Mg2RuCl6 (C2/m) was studied in ML-r2SCAN and r2SCAN+rVV10, where its static ε_r equals 5.18.

The (101) surface of Sb2O3 (P21/c) (from the bulk band edges) was studied in ML-HSE06, where its ionisation energy equals 5.92 eV.

CaZnO2 (C222) was studied in ML-HSE06, where its estimated band gap E_g equals 3.62 eV.

YTh3N5 (P-1, #2) was studied in ML-r2SCAN+rVV10, where its estimated band gap E_g equals 1.47 eV.